formula & space group & method & Drude plasma energy ħΩ_p [eV] \\
\hline
SrCo4As12 & Im-3 & ML-r2SCAN & 2.17 \\